Output of a DFT surrogate for real and hypothetical materials.

With an ML model of the study of a defect (r2SCAN, against HSE06's band edges), we obtain for a hydrogen interstitial in inverse spinel magnesium aluminate (P4122, no. 91) (remark: further charges may be stable) an energy of formation of the defect with the Fermi energy at the gap centre, in the growth limit that favours it of 1.95 eV.
With ML-r2SCAN+rVV10 with HSE06 band edges, we obtain for monolayer PtSe2 on RhTe2 (remark: this method failed a lab check) a Schottky barrier Φn of 0.83 eV.
With ML-r2SCAN+rVV10, we obtain for the (11-20) surface of Li2LuCrTe4 (P3m1) a valence band maximum below the vacuum level of 4.96 eV.
With ML-r2SCAN, we obtain for Rb2Na2P4O12·2H2O (P-1, no. 2) a heat of formation of -2.10 eV per atom.
Calculations on AlAs0.8125P0.1875/InP on In0.048Ga0.952As(001) with ML-HSE06 with spin–orbit coupling (remark: this method failed a lab check) yield a valence-band edge of AlAs0.8125P0.1875 above that of InP of -0.29 eV.
Calculations on Tl2AgICl6 (C2/m) with ML-r2SCAN+rVV10 yield an estimated bandgap of 0.88 eV.
With ML-r2SCAN, we obtain for Tc2GaMo (100) (Fm-3m, no. 225) an E_surf of 2.72 J/m².
Calculations on a dilute La solute in W (Pm-3n) with ML-r2SCAN yield an E_sol relative to the pure solute element of 5.23 eV.
With ML-r2SCAN with HSE06 band edges, we obtain for the WIr3/ZnTe(110) interface (remark: this method failed a lab check) a Schottky barrier Φn of 1.03 eV.
With ML-r2SCAN+rVV10 with HSE06 band edges, we obtain for a tetragonal MgGeAs2(001)/rhombohedral BaSnF6(01-12) junction, coincidence cell 2 a valence-band edge of MgGeAs2 above that of BaSnF6 of 6.16 eV.
Calculations on AuRh14Ni7La (Amm2, no. 38) with ML-r2SCAN yield a shear modulus of 86 GPa.
Calculations on amorphous Si79Zr14B7 oxide with ML-r2SCAN+rVV10 (remark: a learned potential made the glass) yield an energy of formation of -3.02 eV per atom.
Calculations on Ta6BaO16 (Cm, no. 8) with ML-r2SCAN, quasi-harmonic to first order yield an average linear CTE at room temperature (r2SCAN) of 4.7 ppm/°C.
With ML-r2SCAN, we obtain for the (013) surface of SrZrSn2CO7 (Pnc2) a valence band maximum below the vacuum level of 5.28 eV.
Calculations on Na0.5Ag0.5NbO3/YInO3 on AgTa0.25Nb0.75O3(001) with an ML model of a dielectric-dependent hybrid with spin–orbit coupling (remark: this method failed a lab check) yield a conduction-band edge of YInO3 above that of Na0.5Ag0.5NbO3 of 1.93 eV.
With ML-r2SCAN+rVV10, we obtain for Sn2TlSe3 (Immm, no. 71) an estimated bandgap of 0.00 eV.
With ML-r2SCAN+rVV10 with HSE06 band edges, we obtain for cubic Nb3Sn(110)/cubic ZnSe(110), coincidence cell 2 (remark: this method failed a lab check) a Schottky barrier Φn of 0.68 eV.
Calculations on Ru4TiCa2As3 (P-4m2, no. 115) with ML-r2SCAN yield an estimated bandgap of 0.00 eV.
With ML-r2SCAN, we obtain for largely disordered Ba3Nb on amorphous HfSiO4 with 4.5 O/nm² between them (remark: a learned potential made the glass; this method failed a lab check) an effective work function (EWF) of 3.49 eV.
With an ML model of the study of adsorption in HSE06 (starting from r2SCAN's structures), we obtain for Fe3Ca8N8 (51-2) (C2/m, no. 12) a HSE06 ΔE_ads(O) of -0.88 eV.
With ML-r2SCAN, we obtain for Al3Fe14La2C2 (F-43m, no. 216) an estimated bandgap of 0.00 eV.
With ML-r2SCAN, we obtain for Tl3BSe3 (P63/m, no. 176) a heat of formation of -0.40 eV per atom.
With ML-r2SCAN, we obtain for CuNiGaSi (P-43m) a bulk modulus of 156 GPa.
Calculations on ZnSr3O4 (Cmmm, no. 65) with ML-r2SCAN0 (remark: without LO-TO splitting) yield a highest phonon wavenumber at q = 0 (without LO–TO splitting) of 520 1/cm.